Surrogate-model predictions for known or invented materials (not calculations):

ML-r²SCAN+rVV10 run on tetragonal Fr2TlAs3IF19 [P41] finished: predicted least direct gap slope with log volume = -0.11 eV
ML-r2SCAN run on cubic Zr4Rh7Sb6 [Im-3m] finished: states at the Fermi level = 0.576 per eV per atom
ML-r²SCAN + spin-orbit coupling run on Li2TlBr3 [P-4m2] finished: valence spin splitting = 1.91 meV
ML-r2SCAN run on AuCu3-type PuPt3 finished: reflectance (650 nm) = 51.2 %